Surrogate-model predictions for possibly hypothetical materials

| compound | symmetry | method | result |
|---|---|---|---|
| C₂₈H₂₄N₂Se₂ | P1̄ | ML-r2SCAN+rVV10 shifted to the HSE06 gap | νd 9.4 |
| TlBr₃O₉ | P2₁/c | ML-r2SCAN+rVV10 | estimated minimum direct band gap 2.60 eV |
| LuAs₃O₉ | Cc | ML-r²SCAN | vibrational free energy at 298 K 43 meV atom⁻¹ |
| magnesium iodide (0001) grown on zinc phosphide (001) | - | ML-r2SCAN+rVV10 with HSE06 band edges | conduction band discontinuity ΔEc (positive if higher in MgI₂) -0.19 eV |